ML-r2SCAN with HSE06 band edges predicts that a CaAu5/Ge(111) stack (remark: this method failed a lab check) has a φBn of 0.5 eV.

ML-r²SCAN gives In5TiO5(100) surface (Cm) a surface formation energy of 0.3 J m⁻².

ML-r²SCAN predicts that Pd5Ag2Te (I4mm) has an estimated band gap of 0.0 eV.

ML-r2SCAN+rVV10 predicts that Cu2RhSiSe5 (I4/mmm) has a formation energy of -0.3 eV per atom.